ML-r2SCAN meta-GGA gives Pt3Si on an a-SiO2 substrate (remark: a learned potential made the glass) a unrelaxed work of separation of 0.35 J/m².
ML-r2SCAN meta-GGA gives Pt3Ru on amorphous HfSiO4 with 7 O/nm² between them (remark: a learned potential made the glass) a unrelaxed work of separation of 1.10 J/m².
ML-r2SCAN meta-GGA predicts that Co on amorphous HfO2 (remark: a learned potential made the glass) has a unrelaxed work of separation of 2.06 J/m².
ML-r2SCAN meta-GGA gives AlSi on an a-HfSiO4 substrate, interfacial oxygen 4.5 nm⁻² (remark: a learned potential made the glass) a unrelaxed work of separation of 2.03 J/m².
ML-r2SCAN meta-GGA gives crystalline MoTiC2 on an a-Al2O3 substrate, interfacial oxygen 4.5 nm⁻² (remark: a learned potential made the glass) a unrelaxed work of separation of 2.30 J/m².
ML-r2SCAN meta-GGA gives crystalline ScPtN2 on amorphous ZrO2 with 4.5 O/nm² between them (remark: a learned potential made the glass) a unrelaxed work of separation of 4.05 J/m².
ML-r2SCAN meta-GGA gives Nb3Ca on an a-SiO2 substrate (remark: a learned potential made the glass) a unrelaxed work of separation of 2.39 J/m².
ML-r2SCAN meta-GGA gives largely disordered Ca3Ir on an a-HfO2 substrate, interfacial oxygen 4.5 nm⁻² (remark: a learned potential made the glass) a unrelaxed work of separation of 3.17 J/m².
ML-r2SCAN meta-GGA predicts that Ga3Tl on an a-Al2O3 substrate (remark: a learned potential made the glass) has a unrelaxed work of separation of 0.46 J/m².
ML-r2SCAN meta-GGA gives Nb3Zn on amorphous ZrO2 (remark: a learned potential made the glass) a unrelaxed work of separation of 2.47 J/m².
ML-r2SCAN meta-GGA predicts that crystalline Nb3MoC4 on an a-HfO2 substrate, interfacial oxygen 7 nm⁻² (remark: a learned potential made the glass) has a unrelaxed work of separation of 2.53 J/m².
ML-r2SCAN meta-GGA predicts that Ti3Sn on an a-Al2O3 substrate (remark: a learned potential made the glass) has a unrelaxed work of separation of 1.63 J/m².